# Learned estimates of DFT results for real and hypothetical materials (not simulated directly)

monoclinic Ba3La2Ga5As3P6 (P21/c, no. 14) was studied in ML-r2SCAN with spin–orbit coupling, where its valence-band spin splitting equals 0.00 meV.
cubic strontium silicide Sr2Si (Fm-3m, no. 225) was studied in ML-r2SCAN, where its m*_DOS,h equals 8.6 m₀.
monoclinic rubidium sodium barium bromide RbNaBaBr4 (P21/m, no. 11) was studied in ML-r2SCAN+rVV10, where its cohesive energy Ec equals 3.55 eV/atom.
Within ML-r2SCAN, tetragonal Ba3ErGa4Hg4 intermetallic (P4mm, no. 99) is found to have a lowest volume plasmon energy Ep of 10.2 eV.